crystal & space group & theory & intraband plasma frequency [eV] \\
\hline
Mg$_5$AsAg$_4$ & P4/mmm, No. 123 & ML-DFT-r2SCAN & 6.31 \\
Au$_2$ZnIr & P4/mmm, No. 123 & ML-DFT-r2SCAN & 5.94 \\
SrCuVTe$_3$ & P2$_1$/m, No. 11 & ML-r2SCAN+rVV10 & 1.28 \\
NaTh$_2$Ga$_2$Fe$_3$ & Imm2, No. 44 & ML-DFT-r2SCAN & 1.93 \\
Mg$_2$BeH$_4$Pd$_2$ & Fm-3m, No. 225 & ML-DFT-r2SCAN & 5.52 \\
Ti$_4$Ni$_3$Rh$_2$ & C2/m, No. 12 & ML-DFT-r2SCAN & 2.76 \\
Pt2AgIn2 & P4/mbm & ML-DFT-r2SCAN & 5.86 \\
AgBi$_2$Sb$_8$Te$_5$ & R-3m, No. 166 & ML-r2SCAN+rVV10 & 4.08 \\